Surrogate-model predictions

[surrogate HSE06] monoclinic ZrO2, substitutional La on the Zr site paired with substitutional Sn on the Zr site: binding energy of the complex for Fermi energy at mid-gap (energy released on pairing) = 0.24 eV
[estimated HSE06] 3C-SiC, H at an interstitial site paired with Mn at an interstitial site: binding energy of the complex for H_i• + Mn_i• → (H_i-Mn_i)•• (energy released on pairing) = 0.78 eV